# Estimates from a network trained on simulations for known or invented materials (not calculations)

Crystal & Symmetry & System & Theory & Result \\
\hline
PdIr$_{2}$La$_{2}$ & Immm, orthorhombic & (110)-oriented surface & ML-RPBE & adsorption energy of OOH by RPBE 2.11 eV \\
IrNaO$_{3}$ & Pn$\bar{3}$, cubic & (100)-oriented surface & ML-RPBE & adsorption energy of CO by RPBE -1.60 eV \\
Fe$_{3}$YGe$_{2}$ & P6$_{3}$/mmc, hexagonal & (0001)-oriented surface & ML-RPBE & adsorption energy of O by RPBE -2.33 eV \\
Si$_{3}$AsIr$_{6}$Pd$_{2}$ & I4$_{1}$/amd, tetragonal & (116)-oriented surface & ML-RPBE & adsorption energy of H by RPBE -0.54 eV \\
Ti$_{2}$N & I4$_{1}$/amd, tetragonal & (100)-oriented surface & an ML model of the study of adsorption in HSE06 (starting from r2SCAN's structures) & adsorption energy of OH by HSE06 -2.15 eV \\
Co$_{2}$Al$_{2}$HfMoTi & P2$_{1}$/m, monoclinic & (001)-oriented surface & an ML model of the study of adsorption in HSE06+D4 (starting from r2SCAN's structures) & adsorption energy of H by HSE06+D4 -1.01 eV \\
Al$_{4}$GeTe & P4/nmm, tetragonal & (001)-oriented surface & an ML model of the study of adsorption in HSE06 (starting from r2SCAN's structures) & adsorption energy of O by HSE06 0.31 eV \\
UPb$_{2}$Li$_{3}$S$_{6}$ & C2/m, monoclinic & (100)-oriented surface & an ML model of the study of adsorption in HSE06+D4 (starting from r2SCAN+rVV10's structures) & adsorption energy of CO by HSE06+D4 -0.23 eV \\
Pt$_{6}$Pd$_{4}$Y & P$\bar{6}$m2, hexagonal & (20$\bar{2}$1)-oriented surface & ML-RPBE & adsorption energy of CO by RPBE -1.83 eV \\
Mo$_{3}$Ti$_{3}$B$_{4}$ & Amm2, orthorhombic & (122)-oriented surface & ML-RPBE & adsorption energy of Cl by RPBE -2.12 eV \\
Pd$_{5}$VAs & P4/mmm, tetragonal & (110)-oriented surface & ML-RPBE & adsorption energy of O by RPBE -0.46 eV \\
Fe3Ni13 & Amm2 & (100) surface & ML-RPBE & adsorption energy of H by RPBE -0.46 eV \\
YSc$_{2}$C$_{3}$ & Immm, orthorhombic & (112)-oriented surface & an ML model of the study of adsorption in HSE06+D4 (starting from r2SCAN's structures) & adsorption energy of HCOO by HSE06+D4 -3.88 eV \\
BiSn$_{3}$La$_{9}$Se$_{3}$S$_{2}$ & Pmn2$_{1}$, orthorhombic & (010)-oriented surface & an ML model of the study of adsorption in HSE06+D4 (starting from r2SCAN+rVV10's structures) & adsorption energy of S by HSE06+D4 -2.17 eV \\
TiNbSn & Cmcm & (010) surface & ML-r2SCAN & adsorption energy of O by r2SCAN -1.59 eV \\
Fe$_{8}$MnTi$_{3}$Si$_{4}$ & Pm$\bar{3}$m, cubic & (100)-oriented surface & ML-RPBE & adsorption energy of H by RPBE -0.82 eV \\
Rh$_{2}$ReSc$_{3}$ & P4/mmm, tetragonal & (001)-oriented surface & an ML model of the study of adsorption in HSE06 (starting from r2SCAN's structures) & adsorption energy of CO by HSE06 -2.89 eV \\
CaIr$_{2}$Te & Pmn2$_{1}$, orthorhombic & (001)-oriented surface & ML-RPBE & adsorption energy of H by RPBE -0.58 eV \\
Pd6AuAl & C2/m & (20-1) surface & ML-r2SCAN & adsorption energy of O by r2SCAN 0.66 eV \\
HfTh$_{4}$Ge$_{3}$ & I4/mcm, tetragonal & (101)-oriented surface & an ML model of the study of adsorption in HSE06+D4 (starting from r2SCAN's structures) & adsorption energy of Cl by HSE06+D4 -3.12 eV \\
Ni$_{2}$La$_{7}$S$_{2}$ & Imm2, orthorhombic & (213)-oriented surface & an ML model of the study of adsorption in HSE06 (starting from r2SCAN's structures) & adsorption energy of N by HSE06 -2.69 eV \\
Pt$_{6}$TiSm & P4/mmm, tetragonal & (112)-oriented surface & ML-r2SCAN & adsorption energy of CH3 by r2SCAN 0.21 eV \\
V$_{2}$Ti$_{2}$TaSbC$_{2}$ & P$\bar{1}$, triclinic & ($\bar{2}$11)-oriented surface & ML-r2SCAN & adsorption energy of CO by r2SCAN -2.94 eV \\
NbC & Cmcm, orthorhombic & (111)-oriented surface & ML-r2SCAN & adsorption energy of O by r2SCAN -0.53 eV \\
ZnCu$_{6}$Zr & P4/mmm, tetragonal & (201)-oriented surface & ML-RPBE & adsorption energy of H by RPBE -0.45 eV \\
Au$_{5}$Mg$_{3}$ & Cmmm, orthorhombic & (010)-oriented surface & ML-RPBE & adsorption energy of N by RPBE 2.01 eV \\
Sc$_{4}$As$_{3}$ & I$\bar{4}$3d, cubic & (611)-oriented surface & ML-RPBE & adsorption energy of OH by RPBE -2.53 eV \\
ZnAgMn$_{6}$ & P4/mmm, tetragonal & (112)-oriented surface & ML-RPBE & adsorption energy of C by RPBE 1.80 eV \\
Cd$_{2}$Tb & P1, triclinic & (11$\bar{2}$)-oriented surface & an ML model of the study of adsorption in HSE06+D4 (starting from r2SCAN+rVV10's structures) & adsorption energy of O by HSE06+D4 -2.61 eV \\
Mg$_{23}$Ce$_{6}$Sb & Fm$\bar{3}$m, cubic & (211)-oriented surface & an ML model of the study of adsorption in HSE06+D4 (starting from r2SCAN's structures) & adsorption energy of HCOO by HSE06+D4 -3.75 eV \\
Ba2Ni3Al & R-3m & (10-11) surface & an ML model of the study of adsorption in HSE06 (starting from r2SCAN's structures) & adsorption energy of S by HSE06 -2.82 eV \\
Ni$_{7}$GeAs$_{2}$ & I4/mmm, tetragonal & (103)-oriented surface & ML-RPBE & adsorption energy of S by RPBE -1.51 eV \\